ML estimates

Hf-Sc-In-Cu compound Hf4Sc6In15Cu3 in R-3m / ML-r2SCAN meta-GGA / universal anisotropy index (5G_V/G_R + K_V/K_R − 6) 0.165
Sc-Pt-Cu compound Sc5Pt4Cu in P4/mmm / ML-r2SCAN meta-GGA / cohesive energy E_c 5.82 eV atom⁻¹
SiIr3In2 in P4/mmm / ML-r2SCAN meta-GGA / ε_2^inter(0.5 eV) 29.8
CeNd2InAgO7 in P21/c / ML-r2SCAN meta-GGA / phonon band center 269 1/cm
Ba-In compound Ba5In3 in I4/mcm / ML-r2SCAN meta-GGA / energy of formation including the spin-orbit interaction -0.45 eV atom⁻¹
BCoN3Ni3Y4 in P4/mmm / ML-r2SCAN meta-GGA / ω_p,max 3.12 eV
ZrO(NO3)2 in C2/c / ML-r2SCAN+SOC / r2SCAN-calculated gap including spin-orbit effects 3.68 eV
Bi8La3MgPd6Pt2 in Cm / ML-r2SCAN+rVV10 / reflectivity (550 nm) 52.0 %